Surrogate-model predictions (not first-principles results):

ML-r2SCAN gives Pb2FeIn3S8 (C2/m) (remark: without LO-TO splitting) a top zone-centre optical mode of 324 cm^-1.

ML-r2SCANh gives HGd3Ti2O9 (Pca21) (remark: without LO-TO splitting) a top zone-centre optical mode of 2635 cm^-1.

ML-r2SCAN predicts that Zr3RhSe (Cmcm) (remark: without LO-TO splitting) has a top zone-centre optical mode of 249 cm^-1.

ML-r2SCAN gives ZnCo20B3N (P3) (remark: without LO-TO splitting) a top zone-centre optical mode of 645 cm^-1.

ML-r2SCANh predicts that Yb4Ge3O9F6 (Cmcm) (remark: without LO-TO splitting) has a top zone-centre optical mode of 843 cm^-1.

ML-r2SCAN gives CePuP2N2 (P4/mbm) (remark: without LO-TO splitting) a top zone-centre optical mode of 801 cm^-1.

ML-r2SCAN+rVV10 gives CuGaP2S6 (P-31c) (remark: without LO-TO splitting) a top zone-centre optical mode of 576 cm^-1.

ML-r2SCAN predicts that LaMn4Ga5Ni3Ru (P1) (remark: without LO-TO splitting) has a top zone-centre optical mode of 287 cm^-1.

ML-r2SCAN predicts that Mg2MoBi3 (Cmc21) (remark: without LO-TO splitting) has a top zone-centre optical mode of 259 cm^-1.

ML-r2SCAN gives Zn5OSe4 (I-4m2) (remark: without LO-TO splitting) a top zone-centre optical mode of 419 cm^-1.

ML-r2SCAN predicts that CsNi2Se3 (P-3m1) (remark: without LO-TO splitting) has a top zone-centre optical mode of 292 cm^-1.

ML-HSE06 gives CaYNb2O3N3 (P1) (remark: without LO-TO splitting) a top zone-centre optical mode of 895 cm^-1.

ML-r2SCAN+U predicts that Mg2InUO6 (P1) (remark: without LO-TO splitting) has a top zone-centre optical mode of 693 cm^-1.

ML-r2SCAN+rVV10 predicts that NaCu2VS4 (P-42m) (remark: without LO-TO splitting) has a top zone-centre optical mode of 450 cm^-1.

ML-r2SCAN+rVV10 predicts that Mg3SiGe2Sb6 (I-42d) (remark: without LO-TO splitting) has a top zone-centre optical mode of 332 cm^-1.

ML-r2SCAN+U predicts that Zn2CoWO6 (P21/c) (remark: without LO-TO splitting) has a top zone-centre optical mode of 828 cm^-1.

ML-r2SCAN gives CrAs3P4 (Pm) (remark: without LO-TO splitting) a top zone-centre optical mode of 426 cm^-1.

ML-r2SCAN gives Al2SnO5 (Cm) (remark: without LO-TO splitting) a top zone-centre optical mode of 843 cm^-1.

ML-r2SCAN gives SrAl2Ge2Te8 (C2/c) (remark: without LO-TO splitting) a top zone-centre optical mode of 334 cm^-1.

ML-r2SCAN predicts that SrF (Fddd) (remark: without LO-TO splitting) has a top zone-centre optical mode of 288 cm^-1.

ML-r2SCAN predicts that Fe3Sb (Pm-3m) (remark: without LO-TO splitting) has a top zone-centre optical mode of 251 cm^-1.

ML-r2SCAN predicts that Li3Y3(BO3)4 (P6/mmm) (remark: without LO-TO splitting) has a top zone-centre optical mode of 1378 cm^-1.

ML-r2SCAN+U predicts that ErScTeO6 (P-31c) (remark: without LO-TO splitting) has a top zone-centre optical mode of 738 cm^-1.

ML-r2SCAN+rVV10 gives calcium ferrite-type strontium indate (remark: without LO-TO splitting) a top zone-centre optical mode of 614 cm^-1.